Output of a DFT surrogate (not first-principles results).

formula	theory	remark	Schottky barrier height for electrons [eV]
YSb(100)/BaMg<sub>2</sub>P<sub>2</sub>(10-11) Schottky contact	ML-r²SCAN+rVV10 with HSE06 band edges	this method failed a lab check	0.72